Surrogate-model predictions

Formula; Method; Remark; Work of separation [J/m²]
Tl₂PtCl₆(100)/BAs(100) interface; ML-predicted r2SCAN+rVV10; -; 0.59
Pbcn V2C(010) on Fm-3m KBr(110); ML-predicted r2SCAN+rVV10; this method failed a lab check: work of separation; 0.81
PrMg(111)/SrSb₂O₆(112̄0) interface; ML-predicted r2SCAN+rVV10; this method failed a lab check: work of separation; 3.87
TaSi₂(101̄0)/Ti₃AlC₂(0001) interface; ML-predicted r2SCAN+rVV10; -; 4.09
Au(110)/Ru(101̄1) interface; ML-predicted r2SCAN+rVV10; -; 3.25
Ta₅B₆(010)/MoSi₂(001) interface; ML-predicted r2SCAN+rVV10; -; 4.09
Cr(100)/Li(110) interface; ML-predicted r2SCAN+rVV10; -; 1.89
Ti₃AlC₂(0001)/TaN(101̄0) (P6̄m2) interface; ML-predicted r2SCAN+rVV10; -; 4.39
TiSi(001)/cubic BN(110) interface; ML-predicted r2SCAN+rVV10; this method failed a lab check: work of separation; 1.42
I4/mmm Mn2Au(110) on P-3m1 PtTe2(0001); ML-predicted r2SCAN+rVV10; -; 1.16
SrHg(110)/Bi₂O₂Se(112) interface; ML-predicted r2SCAN+rVV10; this method failed a lab check: work of separation; 1.58
YPt₃(110)/ilmenite-type CaSnO₃(101̄4) interface; ML-predicted r2SCAN+rVV10; this method failed a lab check: work of separation; 1.97
Pm-3n Nb3Sn(100) on Pm-3m LaPd3(100); ML-predicted r2SCAN+rVV10; -; 4.15
ZrH₂(101)/TiAl₃(112) interface; ML-predicted r2SCAN+rVV10; -; 2.34
Pm-3m LaZn(110) on Pca21 HfO2(110); ML-predicted r2SCAN+rVV10; this method failed a lab check: work of separation; 2.74
LaZn(110)/t-ZrO₂(001) interface; ML-predicted r2SCAN+rVV10; this method failed a lab check: work of separation; 1.63
I4/m Nb5Te4(110) on R-3c LaAlO3(11-20); ML-predicted r2SCAN+rVV10; this method failed a lab check: work of separation; 0.79
C2/c BiO2(100) on R-3m Ba3As2O8(0001); ML-predicted r2SCAN+rVV10; -; 0.75
AuZn(110)/Cu(110) interface; ML-predicted r2SCAN+rVV10; -; 2.92
TbHg(111)/ZnTiO₃(0001) interface; ML-predicted r2SCAN+rVV10; this method failed a lab check: work of separation; 2.81
Fm-3m Ir(100) on I41/amd TiO2(112); ML-predicted r2SCAN+rVV10; this method failed a lab check: work of separation; 1.73
Fe₃Al(100)/Hf₂Si(211) interface; ML-predicted r2SCAN+rVV10; -; 3.85
NiB(111)/As₂Te₃(001) interface; ML-predicted r2SCAN+rVV10; this method failed a lab check: work of separation; 0.83
Pm-3m TiRu(100) on Cmcm Nb2B3(111); ML-predicted r2SCAN+rVV10; -; 4.32